Ge1 Mg1 S2 (#166), (10-14) facet, from the bulk band edges / ML-r2SCAN meta-GGA / ionization potential (IP) 4.39 eV
InGaO3 (C2/c), (001) surface, from the bulk band edges / ML-r2SCAN meta-GGA / ionization potential (IP) 7.27 eV
Al1 I3 (#12), (110) facet, from the bulk band edges / ML-HSE06 hybrid DFT / ionization potential (IP) 6.93 eV
B4 Mg1 O7 (#31), (110) facet, from the bulk band edges / ML-HSE06 hybrid DFT / ionization potential (IP) 8.39 eV
Ba1 Ir4 S8 (#12), (20-1) facet, from the bulk band edges / ML-HSE06 hybrid DFT / ionization potential (IP) 4.54 eV
Cu1 O2 Zn1 (#33), (010) facet, from the bulk band edges / ML-HSE06 hybrid DFT / ionization potential (IP) 6.66 eV
As1 K1 Ni2 O7 Ti1 (#148), (01-12) facet, from the bulk band edges / ML-HSE06 hybrid DFT / ionization potential (IP) 6.72 eV
As2 Cs1 S4 Se4 Si1 (#14), (001) facet, from the bulk band edges / ML-r2SCAN+rVV10 / ionization potential (IP) 5.34 eV
Ca4 N4 Zr1 (#2), (100) facet, from the bulk band edges / ML-HSE06 hybrid DFT / ionization potential (IP) 2.85 eV
F2 Ni1 (#136), (110) facet, from the bulk band edges / ML-HSE06 hybrid DFT / ionization potential (IP) 9.63 eV
C2 Dy1 Na1 O6 (#15), (11-1) facet, from the bulk band edges / ML-HSE06 hybrid DFT (remark: 4f levels left out) / ionization potential (IP) 8.09 eV
B1 Ba1 S4 Tm1 (#11), (110) facet, from the bulk band edges / ML-r2SCAN meta-GGA (remark: 4f levels left out) / ionization potential (IP) 5.83 eV
Fe1 P1 S1 (#14), (010) facet, from the bulk band edges / ML-r2SCAN meta-GGA / ionization potential (IP) 5.48 eV
Er1 F1 H2 O2 (#11), (001) facet, from the bulk band edges / ML-HSE06 hybrid DFT (remark: 4f levels left out) / ionization potential (IP) 7.12 eV
SrZnPF (P4/nmm), (001) surface, from the bulk band edges / ML-r2SCAN meta-GGA / ionization potential (IP) 3.81 eV
Na2CuO2 (C2/m), (100) surface, from the bulk band edges / ML-r2SCAN meta-GGA / ionization potential (IP) 3.01 eV
In1 O4 P1 (#14), (100) facet, from the bulk band edges / ML-r2SCAN+U / ionization potential (IP) 8.48 eV
Na4 O6 Sb1 Sc1 (#42), (001) facet, from the bulk band edges / ML-HSE06 hybrid DFT / ionization potential (IP) 5.00 eV
Ge1 Te2 Zn1 (#115), (100) facet, from the bulk band edges / ML-r2SCAN+rVV10 / ionization potential (IP) 4.73 eV
Fe2 Fr1 Se2 (#63), (010) facet, from the bulk band edges / ML-HSE06 hybrid DFT / ionization potential (IP) 2.33 eV
C16H18FN (#5), (100) facet, from the bulk band edges / ML-HSE06 hybrid DFT / ionization potential (IP) 5.63 eV
C8H8CuF6N4Sb (#2), (2-10) facet, from the bulk band edges / ML-HSE06 hybrid DFT / ionization potential (IP) 6.65 eV
Ag1 Na2 Sb1 (#63), (100) facet, from the bulk band edges / ML-r2SCAN meta-GGA / ionization potential (IP) 2.83 eV
FeGa2Se4 (P2/c), (10-1) surface, from the bulk band edges / ML-r2SCAN+rVV10 / ionization potential (IP) 5.16 eV